Machine-learning estimates, not calculations

crystal, space group, system, functional, remark, result
corundum (Al2O3), -, In on Al's site next to Na on Al's site, ML-estimated HSE06, shallow levels aren't counted, position of the +2/+1 level above the VBM 0.18 eV
ZB InP, -, Be occupying one In site next to one Ca atom in place of a host In atom, estimated HSE06, shallow levels aren't counted, ε(0/-2) referenced to the valence band edge 0.24 eV
CaF2, Fm-3m, Ge on the Ca site paired with a vacancy on the Ca site, surrogate HSE06, shallow levels aren't counted, -2/-4 ionization level above the VBM 8.43 eV
zircon-type ZrSiO4, -, Cu substituting for Si with a single Li atom replacing Si as its nearest neighbour, ML-HSE06, shallow levels aren't counted, location of ε(+2/+1) above the valence band edge 0.05 eV
HfZrO4, Pc, "nearest-neighbour pair of a single Mn atom replacing Zr and substitutional Mg on the Hf site, an ordered alloy", surrogate HSE06, shallow levels aren't counted, energy of the +1/0 transition above the valence band top 1.09 eV
monoclinic ZrO2, -, interstitial Cr and substitutional Si on the Zr site side by side, ML-predicted HSE06, shallow levels aren't counted, transition level above valence band (+4/+3) 0.28 eV
cubic BN, -, single O atom replacing N paired with Sc on the B sublattice at nearest-neighbour distance, ML-predicted HSE06, shallow levels aren't counted, transition level above valence band (+1/0) 4.85 eV
bulk 2H-WSe2, -, titanium in place of one tungsten atom beside lutetium in place of one tungsten atom, estimated HSE06, shallow levels aren't counted, (+1/0) level measured from the valence band maximum 0.07 eV
rock-salt MgO, -, Ca_Mg-Li_Mg pair, ML-HSE06, shallow levels aren't counted, +1/0 ionization level above the VBM 0.22 eV
wurtzite GaN, -, P on N's site next to Ti on Ga's site, ML-estimated HSE06, shallow levels aren't counted, transition level above valence band (+1/0) 2.75 eV
4H-SiC, -, complex of one Cl atom in place of a host C atom and the S_Si substitutional defect at nearest-neighbour separation, ML-HSE06, shallow levels aren't counted, +3/+2 ionization level above the VBM 1.64 eV
zinc-blende GaAs, -, nearest-neighbour configuration of a single C atom replacing As and one Fe atom in place of a host Ga atom, ML-predicted HSE06, shallow levels aren't counted, transition level above valence band (-1/-2) 0.93 eV
zinc-blende ZnS, -, As_S-Y_Zn pair, estimated HSE06, shallow levels aren't counted, E(+2/+1) − E_VBM 0.06 eV
β-Si3N4, -, Al_Si-O_N pair, ML-estimated HSE06, shallow levels aren't counted, 0/-2 ionization level above the VBM 4.79 eV
rutile GeO2, -, interstitial Cl beside P on the O site, estimated HSE06, shallow levels aren't counted, transition level above valence band (+1/0) 1.72 eV
zinc-blende Si0.5Ge0.5, -, "vanadium interstitial paired with a Mn interstitial, atomically ordered alloy", estimated HSE06, shallow levels aren't counted, transition level above valence band (+1/0) 0.74 eV
Cu2O, Pn-3m, Si-on-O substitution and S occupying one O site on neighbouring sites, ML-HSE06, shallow levels aren't counted, transition level above valence band (+1/0) 0.49 eV
beta-Ga2O3, C2/m, nearest-neighbor pair of a Cl atom at an interstitial site and a N_O substitution, surrogate HSE06, shallow levels aren't counted, +1/0 level relative to the VBM 1.59 eV
bulk 2H-MoS2, -, one Co atom in an interstitial position in the first coordination shell of the Cl_S substitutional defect, ML-HSE06, shallow levels aren't counted, transition level above valence band (+2/+1) 0.47 eV
HfSiO4, I41/amd, complex of substitutional phosphorus on the silicon sublattice and a fluorine atom at an interstitial site, ML-predicted HSE06, shallow levels aren't counted, transition level above valence band (-2/-4) 6.86 eV
diamond cubic Si, -, In on the Si site paired with interstitial Mn, estimated HSE06, shallow levels aren't counted, ε(+1/0) referenced to the valence band edge 0.84 eV
bixbyite Sc2O3, -, As_O-Li_i pair, ML-predicted HSE06, shallow levels aren't counted, transition level above valence band (+4/+2) 1.85 eV
bixbyite In2O3, -, substitutional S on the O site and an interstitial K atom side by side, ML-HSE06, shallow levels aren't counted, E(+5/+3) − E_VBM 0.5 eV
monoclinic HfO2, P21/c, complex of the O_i defect and one Li atom in an interstitial position at nearest-neighbour separation, ML-predicted HSE06, shallow levels aren't counted, transition level for +2/+1 relative to the VBM 0.6 eV
zinc-blende ZnSe, -, extra H atom between lattice sites as a nearest neighbour of Na substituting for Zn, ML-HSE06, shallow levels aren't counted, ε(0/-2) referenced to the valence band edge 2.28 eV
"crystalline InGaZnO4, with Ga and Zn ordered in rows", -, Ge on Ga's site next to Re on Ga's site, surrogate HSE06, shallow levels aren't counted, thermodynamic charge transition level (+3/+2) from the valence band 2.01 eV
diamond, -, nearest-neighbour pair of one F atom in an interstitial position and Pt occupying one C site, estimated HSE06, shallow levels aren't counted, transition level above valence band (+1/0) 1.17 eV
α-quartz SiO2, P3221, Te-on-O substitution and Se at a site normally held by O side by side, surrogate HSE06, shallow levels aren't counted, "0/-1 level, VBM-referenced 7.2 eV"
3C-GaP, -, "B at a Ga site next to an extra, interstitial Be atom", ML-HSE06, shallow levels aren't counted, (+2/0) level measured from the valence band maximum 1.07 eV
tetragonal SrTiO3, I4/mcm, complex of the H interstitial and Sb on the Ti sublattice at nearest-neighbour separation, ML-HSE06, shallow levels aren't counted, +2/+1 ionization level above the VBM 3.34 eV
hexagonal La2O3, -, Cl_O-Ti_La complex, ML-estimated HSE06, shallow levels aren't counted, thermodynamic +2/+1 level above the valence band 3.75 eV
fluorite CeO2, -, complex of Ta replacing a Ce atom and a N atom at an interstitial site, ML-HSE06, shallow levels aren't counted, "0/-1 level, VBM-referenced 3.31 eV"